Estimates, from a fitted model

Columns: ML-estimated Debye temperature [K]; ML-estimated formation enthalpy per atom [eV/atom]; ML-estimated bulk modulus [GPa]; ML-estimated highest optical mode frequency [wavenumbers]
Bi1 Ni1 Ti1 273, -0.32, 106, 248
NbNi2Sb 227, -0.38, 159, 230
Co3 Se2 309, -0.25, 93, 287
Fe0.8Rh1.2 391, -0.10, 204, 244
Ce1 Fe4 Sn12 266, -0.15, 82, 220
Au3 Ba2 O6 Rb1 (Fmmm) 185, -1.38, 58, 630
Zr5Ge1.47Ru1.53 316, -0.71, 138, 258
Be13 Li1 1222, -0.06, 99, 840
Sr2MoCuSe6 195, -1.08, 43.8, 296
In9 Mo8 Tm26 225, -0.36, 72, 215
Ge2 Mn2 Tm1 322, -0.52, 97, 279
Ge2 Pd2 Y1 (I4/mmm) 288, -0.83, 122, 263
Ho6FeSe2 211, -0.90, 65, 190
Ge1 Si2 505, -0.06, 89, 487
Ge5 Lu2 Ni3 298, -0.62, 124, 268
Er1 Re1 Si1 290, -0.64, 150, 368